Estimated by a model fitted to DFT

Task: estimate the ML-predicted r²SCAN+rVV10 result for P4/mmm NbIr (110) grown on P6$_3$/mcm Hf$_5$Ge$_3$ (10-10).
Answer: work of separation 4.87 J/m²

Task: estimate the ML-predicted r²SCAN+rVV10 result for P42/mnm MoO2(001) on Pmc21 ScAlN2(010) [wurtzite (10-10)] (remark: this method failed a lab check: work of separation).
Answer: work of separation 2.81 J/m²